Estimates for ideal, clean interfaces

tetragonal Nb5Si3 (110) on a trigonal BaMg2Bi2 (0001) substrate | surrogate r²SCAN+rVV10 (remark: this method failed a lab check: work of separation) | work of separation (WoS): 1.93 J m-2
trigonal Ti3O (0001) on a cubic LaMg2 (100) substrate | surrogate r²SCAN+rVV10 | work of separation (WoS): 2.66 J m-2
tetragonal TaRu (101) on an orthorhombic CaSc2O4 (001) substrate | surrogate r²SCAN+rVV10 (remark: this method failed a lab check: work of separation) | work of separation (WoS): 2.29 J m-2
rhombohedral Bi (0001) on a cubic K2O (111) substrate | surrogate r²SCAN+rVV10 (remark: this method failed a lab check: work of separation) | work of separation (WoS): 0.42 J m-2
tetragonal Fe2B (001) on a monoclinic Ta2Te3 (20-1) substrate | surrogate r²SCAN+rVV10 | work of separation (WoS): 1.27 J m-2
hexagonal SrAg5 (11-21) on a tetragonal Pd4S (100) substrate | surrogate r²SCAN+rVV10 | work of separation (WoS): 2.81 J m-2
face-centered cubic Ni (111) on an orthorhombic NbB (001) substrate | surrogate r²SCAN+rVV10 | work of separation (WoS): 4.3 J m-2
Pnma TiB(001) on Fm-3m Cs2GeF6(110) | surrogate r²SCAN+rVV10 (remark: this method failed a lab check: work of separation) | work of separation (WoS): 0.93 J m-2